Machine-learning estimates, not calculations

ML-r²SCAN+rVV10 gives Sr(001) on top of rock salt-structured VC(110) (remark: this method has passed no lab check, and failed one on pairs that react) a work of interfacial separation per unit area of 2.46 J m⁻².
ML-r²SCAN+rVV10 predicts that cubic MgPd(110)/orthorhombic Cu2SnTe3(010) has an interface separation energy of 1.19 J m⁻².
ML-r²SCAN+rVV10 gives tetragonal TaMoN(001)/tetragonal HfO2(001) (remark: this method failed a lab check: work of separation) an interface separation energy of 2.37 J m⁻².
ML-r²SCAN+rVV10 predicts that hexagonal ThNi2(10-10)/tetragonal AgGaS2(110) (remark: this method failed a lab check: work of separation) has an interface separation energy of 2.29 J m⁻².
ML-r²SCAN+rVV10 gives orthorhombic Cu2GeTe3(121)/monoclinic SrBi2O4(100) (remark: this method failed a lab check: work of separation) an interface separation energy of 0.26 J m⁻².
ML-r²SCAN+rVV10 gives I-42d CuInSe2(103) on I-42d AgAlSe2(103) an interface separation energy of 1.19 J m⁻².
ML-r²SCAN+rVV10 predicts that cubic Au(100)/cubic LaB6(111) has an interface separation energy of 1.9 J m⁻².
ML-r²SCAN+rVV10 predicts that tetragonal Mo2B(211)/cubic CsAu(110) (remark: this method failed a lab check: work of separation) has an interface separation energy of 1.26 J m⁻².